| Formula | Functional | Remark | n-type Schottky barrier height [eV] |
|---|---|---|---|
| Ti₂AlC on β-Ga₂O₃(100) | ML-r2SCAN with HSE06 band edges | this method failed a lab check | -0.01 |
| Mo₈P₅ on Si(111), with Pt segregation | ML-r2SCAN with HSE06 band edges | this method failed a lab check | 0.61 |
| Pd₃Sn on diamond(110) | ML-r2SCAN with HSE06 band edges | this method failed a lab check | 4.00 |
| MgGa₂ on Si(111), with Mo segregation | ML-r2SCAN with HSE06 band edges | this method failed a lab check | 0.51 |
| LaZn₄ on Si(001), with As segregation | ML-r2SCAN with HSE06 band edges | this method failed a lab check | 0.26 |
| NbCrN on AlN(0001̄) | ML-r2SCAN with HSE06 band edges | this method failed a lab check | 2.45 |
| NiSb on 3C-SiC(110) | ML-r2SCAN with HSE06 band edges | this method failed a lab check | 0.66 |
| Pd on 4H-SiC(0001̄) | ML-r2SCAN with HSE06 band edges | this method failed a lab check | 1.10 |
| LaRh₃ on CdZnTe₂(001) | ML-r2SCAN with HSE06 band edges | this method failed a lab check | 0.26 |
| HfN on GaP(001) | ML-r2SCAN with HSE06 band edges | this method failed a lab check | 1.13 |
| Cd on ZnO(0001) | ML-r2SCAN with HSE06 band edges | this method failed a lab check | -0.32 |
| CrB on Ge(111) | ML-r2SCAN with HSE06 band edges | this method failed a lab check | 0.61 |